Machine-learning estimates, not calculations

bulk 2H-WS2, nearest-neighbour configuration of Ti substituting for W and Ag occupying one W site by ML-HSE06 → charge-conserving binding energy for Ag_W(0) + Ti_W(0) → Ag_W–Ti_W(0) 0.5 eV
4H-SiC, S atom occupying a Si site paired with a Cl interstitial by ML-HSE06 → binding energy (positive if they attract) (S_Si(0) + Cl_i(-1) → S_Si–Cl_i(-1)) 1.38 eV
β-Ga2O3, Co interstitial with Sr occupying one Ga site as its nearest neighbour by ML-predicted HSE06 → complex binding energy, Sr_Ga(-1) + Co_i(+2) → Sr_Ga–Co_i(+1) 0.92 eV
monoclinic HfO2 in P21/c, complex of titanium substituting for hafnium and a hydrogen atom at an interstitial site by surrogate HSE06 → neutral-state association energy 2.28 eV
hexagonal gallium nitride, vanadium interstitial complexed with a F interstitial by ML-HSE06 → E_bind (isolated defects minus complex) for F_i^-1 + vanadium_i^+1 → (F_i–vanadium_i)^0 1.07 eV
β-Si3N4, Ba_Si-Mg_Si complex by ML-predicted HSE06 → binding energy with the Fermi level at the valence band's top 2.21 eV
zinc-blende GaAs, C on As's site next to Ga on As's site by ML-predicted HSE06 → binding energy for all-neutral constituents 0.67 eV
MgO in Fm-3m, complex of Te on the O site and a V_O vacancy by ML-estimated HSE06 → binding energy for Te_O(0) + v_O(+1) → Te_O–v_O(+1) 0.94 eV